Surrogate-model predictions

Within ML-estimated HSE06, Hf on Si's site next to Sb on C's site in 4H-SiC (P63mc) (remark: shallow levels aren't counted) is found to have a (2+/+) thermodynamic transition level above the valence band edge of 0.22 eV.
The Cuᵢ–Te_Si complex in diamond cubic silicon (Fd3̄m, #227) was studied in estimated HSE06 (remark: shallow levels aren't counted), where its (+/0) thermodynamic transition level above the valence band edge equals 1.01 eV.
Ba on Hf's site next to Si on O's site in monoclinic HfO2 (P21/c) was studied in surrogate HSE06 (remark: shallow levels aren't counted), where its (3-/4-) thermodynamic transition level above the valence band edge equals 4.33 eV.
Within estimated HSE06, Br on O's site next to W on Ga's site in beta-Ga2O3 (C2/m) (remark: shallow levels aren't counted) is found to have a (4+/3+) thermodynamic transition level above the valence band edge of 1.44 eV.